Estimates from a network trained on simulations for possibly hypothetical materials (not simulated directly).

When the (10-1) surface plane of monoclinic Ca2Al2GeO7 in P2_1, #4 (from the bulk band edges) is calculated with ML-DFT (r2SCAN), the ionisation energy is 7.17 eV.
We ran ML-r²SCAN+rVV10 on the (221) surface of LiBaScTe3 in Cmcm (from the bulk band edges) and found that its ionisation energy is 4.51 eV.
When the (102) surface of AgAlSe2 in I-42d (from the bulk band edges) is calculated with ML-hybrid DFT (HSE06), the ionisation energy is 6.43 eV.
We ran ML-DFT (r2SCAN) on the (110) surface plane of triclinic RbSnSeS2 in P-1, #2 (from the bulk band edges) and found that its ionisation energy is 4.88 eV.